ML estimates:

ML-r2SCAN with spin–orbit coupling gives NaMgSb [R3m, #160] a valence spin splitting coefficient α of 0.1420 eV Å.

ML-r2SCAN with spin–orbit coupling gives NaSrCa2MgIrF12 [P-1, #2] a valence spin splitting coefficient α of 0.0000 eV Å.

ML-r2SCAN with spin–orbit coupling predicts that RbNaGeO3 [Pna21, #33] has a valence spin splitting coefficient α of 0.0543 eV Å.

ML-r2SCAN with spin–orbit coupling gives La3Sb2AsSe9 [R3] a valence spin splitting coefficient α of 0.2498 eV Å.

ML-r2SCAN with spin–orbit coupling gives Rb3LiTh2S6 [C2/m] a valence spin splitting coefficient α of 0.0000 eV Å.

ML-r2SCAN with spin–orbit coupling gives Ag2HgSiSe4 [I-42m, #121] a valence spin splitting coefficient α of 0.2729 eV Å.

ML-r2SCAN with spin–orbit coupling predicts that Nd9Bi3W2O24 [P-421c, #114] has a valence spin splitting coefficient α of 0.0944 eV Å.

ML-r2SCAN with spin–orbit coupling gives Tl2ThS3 [C2/m] a valence spin splitting coefficient α of 0.0000 eV Å.

ML-r2SCAN with spin–orbit coupling predicts that YPSe4 [P21/m, #11] has a valence spin splitting coefficient α of 0.0000 eV Å.

ML-r2SCAN with spin–orbit coupling gives Sr2Mg3S5 [C2/m, #12] a valence spin splitting coefficient α of 0.0000 eV Å.

ML-r2SCAN with spin–orbit coupling gives Sr4Hg2Bi2W2O15 [P1, #1] a valence spin splitting coefficient α of 0.1195 eV Å.

ML-r2SCAN with spin–orbit coupling gives Ge11H13N3O8 [P-1, #2] a valence spin splitting coefficient α of 0.0000 eV Å.